Estimates, from a fitted model

# ML-estimated shear modulus [GPa]
Ga6P: 35.9
DyCr: 25.0
Ag0.71Sn0.29: 23.3
AlCIr2: 95
Ti3GaCO: 110
La0.97Ce0.03Ni5: 59
O0.87S0.13Zn: 41.6
Rb2CuAs4H8O16: 15.9
Lu2Si5Hg6O19: 38.7
GdTiCu11: 49.1
Nb0.916B1.94H0.06: 216
Ba(HS)2: 10.4
ScAlB: 90
BaMn23Si6N14: 89
KF2: 8.9
CuH2: 28.5
Ti3Au2S4: 42.3
Nb0.6Ti0.4SbCo (F-43m): 76
ScH3: 59
Sc2FeB2: 97
K0.96Cs0.04Cl: 9.0
C0.99B0.01: 494
HoS4: 22.1
PbZr0.8Cu0.2F6: 20.9